Calculated results with some random noise added

formula, space group, case, method, remark, result
wurtzite GaN, -, nitrogen–nitrogen complex (N_i–N_i), approximate HSE, -, transition level above valence band (+1/0) 2.02 eV
monoclinic HfO2, P2_1/c, magnesium–tungsten complex (Mg_Hf–W_Hf), approximate HSE, the host may rearrange around Mg_Hf–W_Hf(+2), transition level below conduction band (+2/0) 5.07 eV
4H-SiC, P6_3mc, pair made of boron incorporated on the carbon sublattice and vanadium incorporated on the silicon sublattice, approximate HSE, -, binding energy (positive if they attract) (between neutral defects) 1.22 eV